# Values estimated by a neural network for possibly hypothetical materials (not first-principles results)

Compound; Functional; Remark; Formation energy E_f [eV per atom]
amorphous Co48Ta31Te21; ML-r2SCAN meta-GGA; a learned potential made the glass; 0.00